Surrogate-model predictions

crystal & functional & remark & work of separation [J/m²] \\
\hline
rhombohedral LaCuO₃ (101̄4)/perovskite GdScO₃ (100) & estimated r²SCAN+rVV10 & this method failed a lab check: work of separation & 3.1 \\
cubic TiW (110) [bcc (110)]/hexagonal MoTe₂ (0001) & estimated r²SCAN+rVV10 & this method failed a lab check: work of separation & 1.5 \\
hexagonal BaAg₅ (0001)/bcc Mo (111) & estimated r²SCAN+rVV10 & - & 2.6 \\
Sr-terminated SrVO₃ (001) with a K (110) overlayer & estimated r²SCAN+rVV10 & this method has passed no lab check, and failed one on pairs that react & 0.3 \\